# Neural-network predictions

According to ML-r²SCAN+rVV10 with HSE06 band edges, the Tl (0001)/Sc<sub>2</sub>Si<sub>2</sub>O<sub>7</sub> (110) interface has a Schottky barrier to the conduction band of 1.53 eV.
At the ML-r2SCAN level, As<sub>2</sub>O<sub>7</sub>Sr<sub>2</sub> (Ima2, #46) shows a r2SCAN electronic dielectric constant of 3.20.
According to ML-r²SCAN+rVV10, a neutral indium-site vacancy in ordered InTe<sub>0.5</sub>Se<sub>0.5</sub> (P4mm, #99) (In-rich regime) has a defect formation enthalpy ΔH<sub>f</sub> of 0.30 eV.
At the ML-r2SCAN level, HgPrTl (P6<sub>3</sub>/mmc, #194) shows a direction-averaged coefficient of linear thermal expansion (CLTE) at 300 K of 17.6 ppm/K.
According to an ML model of a learned potential, a-SiLaMgO<sub>x</sub>N<sub>y</sub> (Si:La:Mg = 52:39:9, O:N = 69:31) has a density ρ of 4.50 g cm⁻³.
At the ML-r²SCAN+U level, O<sub>8</sub>ThV<sub>2</sub>Zn (P1, #1) shows a compression modulus of 103 GPa.
According to ML-r²SCAN+rVV10, single-layer ZrNCl supported on TiN (100) has a work of adhesion W<sub>adh</sub> for rigid separation of 0.80 J m⁻².
At the ML-r²SCAN+rVV10 with HSE06 band edges level, BaPd (010) on top of Si (111) (remark: this method failed a lab check) shows a Schottky barrier to the conduction band of 0.58 eV.
According to ML-r2SCAN, a-SiCaO<sub>x</sub>N<sub>y</sub> (Si:Ca = 90:10, O:N = 93:7) (remark: a learned potential made the glass) has a DC dielectric constant of 5.05.
At the ML-r²SCAN+rVV10 with HSE06 band edges level, the Mo (110)/SnO<sub>2</sub> (110) interface shows a Schottky barrier to the conduction band of -0.38 eV.
According to ML-r²SCAN+rVV10, a-Sb<sub>0.16</sub>Se<sub>0.76</sub>S<sub>0.08</sub> (remark: a learned potential made the glass) has a density ρ of 4.49 g cm⁻³.
At the ML-r2SCAN level, Ba<sub>2</sub>Ge<sub>2</sub>Se<sub>5</sub> (Pnma, #62) (temperature: 300 K) shows a κ<sub>L</sub> (isotopically pure) of 0.86 W m-1 K-1.